Surrogate-model predictions

{"formula": "4H-SiC", "case": "N interstitial as a nearest neighbour of the Cl-on-C substitution", "xc": "ML-predicted HSE06", "binding energy (positive if they attract) (Cl_C(+2) + N_i(-1) → Cl_C–N_i(+1)) [eV]": 2.05}
{"formula": "quartz-type GeO2", "case": "Bi atom at an interstitial site carrying total charge +3", "xc": "ML-predicted r2SCAN", "rate-limiting migration barrier [eV]": 0.91}
{"formula": "baddeleyite (ZrO2)", "case": "vacancy of Zr next to interstitial Be", "xc": "ML-estimated HSE06", "remark": "shallow levels aren't counted", "transition level above valence band (+1/0) [eV]": 1.34}
{"formula": "α-quartz SiO2", "case": "Lu_Si-V_Si pair", "xc": "ML-HSE06", "pair binding energy (Lu_Si(-1) + v_Si(-4) → Lu_Si–v_Si(-5)) [eV]": -1.03}
{"formula": "crystalline InGaZnO4, with Ga and Zn ordered in rows", "case": "Ta on the Zn sublattice as a nearest neighbour of a vacancy on the Ga sublattice", "xc": "ML-estimated HSE06", "binding energy at E_F = the valence band's top [eV]": 0.33}
{"formula": "wurtzite AlN", "sg": "P63mc", "case": "Fe on Al's site next to In on Al's site", "xc": "ML-predicted HSE06", "remark": "shallow levels aren't counted", "E(0/-1) − E_VBM [eV]": 3.38}
{"formula": "beta-Ga2O3", "sg": "C2/m", "case": "N on O's site next to interstitial vanadium (V, which isn't a vacancy)", "xc": "surrogate DFT-HSE06", "remark": "shallow levels aren't counted", "(+1/0) donor level above the valence band [eV]": 3.69}
{"formula": "rutile TiO2", "case": "interstitial Na next to interstitial Ni", "xc": "ML-HSE06", "remark": "shallow levels aren't counted", "ε(+3/+2) − E_V [eV]": 1.8}